Q: What does ML-r²SCAN give for AgLiCdSiS4 in I-4, #82 (temperature: 300 K)?
A: The isochoric heat capacity Cv is 1.69 MJ/(m³ K).

Q: What does ML-r²SCAN give for K3Bi6O10I in R3m, #160 (temperature: 300 K)?
A: The isochoric heat capacity Cv is 1.71 MJ/(m³ K).

Q: What does ML-r2SCAN+rVV10 give for HfZrI4Cl9 in Cc, #9 (temperature: 300 K)?
A: The isochoric heat capacity Cv is 1.19 MJ/(m³ K).

Task: estimate the ML-r²SCAN result for Zr26RuO54 in Fm-3m (at 300 K).
Answer: isochoric heat capacity Cv 2.77 MJ/(m³ K)

Task: estimate the ML-r2SCAN+rVV10 result for K2Ba2US6 in C2/m, #12 (temperature: 300 K).
Answer: isochoric heat capacity Cv 1.22 MJ/(m³ K)

Task: estimate the ML-r²SCAN result for La4AcN5 in I4, #79 (temperature: 300 K).
Answer: isochoric heat capacity Cv 1.95 MJ/(m³ K)

Q: What does ML-r²SCAN give for CdBe7Se8 in F-43m, #216 (temperature: 300 K)?
A: The isochoric heat capacity Cv is 1.88 MJ/(m³ K).

Task: estimate the ML-r2SCAN+U result for Ag2NiMoO4 in P2/m, #10 (temperature: 300 K).
Answer: isochoric heat capacity Cv 2.63 MJ/(m³ K)

Q: What does ML-r2SCAN+U give for BVW2O8 in P3221, #154 (temperature: 300 K)?
A: The isochoric heat capacity Cv is 2.68 MJ/(m³ K).

Task: estimate the ML-r2SCAN+rVV10 result for BaLa2MnTe5 in I4/mcm, #140 (temperature: 300 K).
Answer: isochoric heat capacity Cv 1.20 MJ/(m³ K)

Task: estimate the ML-r²SCAN result for RuSi31 in I-43m, #217 (temperature: 300 K).
Answer: isochoric heat capacity Cv 1.70 MJ/(m³ K)

Task: estimate the ML-r2SCAN+U result for CsU(PO4)2 in C2/m, #12 (temperature: 300 K).
Answer: isochoric heat capacity Cv 1.58 MJ/(m³ K)